Machine-learning estimates, not calculations

| compound | system | theory | remark | E_c − ε(-1/-2) [eV] |
|---|---|---|---|---|
| 4H-SiC | copper–antimony defect pair (Cu_C–Sb_C) | surrogate HSE | shallow levels aren't counted | 0.62 |